# Predictions of a model fitted to DFT for real and hypothetical materials

Bi (0001)/arsenene monolayer junction by ML-r2SCAN+rVV10 -> unrelaxed work of separation 0.3 J/m²
RuAl (110)/BiOCl monolayer junction by ML-r2SCAN+rVV10 -> unrelaxed work of separation 0.5 J/m²
ZrC (100)/ZrSe3 monolayer junction by ML-r2SCAN+rVV10 -> unrelaxed work of separation 1.0 J/m²
Ni (110)/α-In2Se3 monolayer (tetrahedral In down) junction by ML-r2SCAN+rVV10 -> unrelaxed work of separation 2.9 J/m²
monolayer SnS on TiTe2 by ML-r2SCAN+rVV10 -> unrelaxed work of separation 0.3 J/m²
NbN (100)/InSe monolayer junction by ML-r2SCAN+rVV10 -> unrelaxed work of separation 1.5 J/m²
NbS2/ZrS3 monolayer junction by ML-r2SCAN+rVV10 -> unrelaxed work of separation 0.3 J/m²
CoSi2 (111)/HfSe2 monolayer junction by ML-r2SCAN+rVV10 -> unrelaxed work of separation 0.5 J/m²
Mg (10-10)/HfSe2 monolayer junction by ML-r2SCAN+rVV10 -> unrelaxed work of separation 0.6 J/m²
Pt (110)/PdS2 monolayer junction by ML-r2SCAN+rVV10 -> unrelaxed work of separation 1.8 J/m²
Zn (10-10)/ZrNCl monolayer junction by ML-r2SCAN+rVV10 -> unrelaxed work of separation 0.3 J/m²
Ag (111)/Bi2Se3 monolayer junction by ML-r2SCAN+rVV10 -> unrelaxed work of separation 0.8 J/m²